Machine-learning estimates, not calculations

At the ML-r²SCAN+rVV10 level, orthorhombic Ti$_{3}$B$_{4}$(001) grown on tetragonal TeO$_{2}$(101) (remark: this method failed a lab check: work of separation) shows a work of separation per unit area of 3.38 J m⁻². At the ML-r²SCAN+rVV10 level, orthorhombic Ag$_{2}$SiO$_{3}$(001) grown on monoclinic MgWO$_{4}$(010) shows a work of separation per unit area of 0.53 J m⁻². At the ML-r²SCAN+rVV10 level, tetragonal Sn(110) grown on hexagonal BaAg$_{5}$(10$\bar{1}$0) shows a work of separation per unit area of 1.49 J m⁻². At the ML-r²SCAN+rVV10 level, cubic CuAu$_{3}$(100) grown on orthorhombic Ag$_{2}$SO$_{4}$(111) (remark: this method failed a lab check: work of separation) shows a work of separation per unit area of 1.34 J m⁻². At the ML-r²SCAN+rVV10 level, hexagonal GaN(11$\bar{2}$0) grown on orthorhombic Ag$_{2}$O$_{3}$(010) shows a work of separation per unit area of 2.71 J m⁻². At the ML-r²SCAN+rVV10 level, the WO$_{3}$(001) (monoclinic tungsten trioxide type)/RuAl(110) interface (remark: this method failed a lab check: a work of adhesion's change between two substrates) shows an interface separation energy of 1.13 J m⁻². According to ML-r²SCAN+rVV10, hexagonal MgB$_{2}$(10$\bar{1}$0) grown on hexagonal ThIr$_{5}$(11$\bar{2}$1) has a work of separation per unit area of 5.03 J m⁻². According to ML-r²SCAN+rVV10, the Mo$_{2}$C(110) (ζ-Fe2N type)/Be(0001) interface (remark: this method has passed no lab check, and failed one on pairs that react) has an interface separation energy of 3.89 J m⁻². At the ML-r²SCAN+rVV10 level, cubic Fe$_{4}$N(111) grown on cubic CdTe(100) (remark: this method failed a lab check: work of separation) shows a work of separation per unit area of 1.76 J m⁻². According to ML-r²SCAN+rVV10, cubic Nb(110) grown on tetragonal PbF$_{4}$(001) (remark: this method failed a lab check: work of separation) has a work of separation per unit area of 7.23 J m⁻². At the ML-r²SCAN+rVV10 level, cubic Ta(100) grown on hexagonal PtSn(10$\bar{1}$0) shows a work of separation per unit area of 3.44 J m⁻². According to ML-r²SCAN+rVV10, hexagonal Co(0001) grown on rhombohedral RbTbSe$_{2}$(0001) (remark: this method failed a lab check: work of separation) has a work of separation per unit area of 0.46 J m⁻².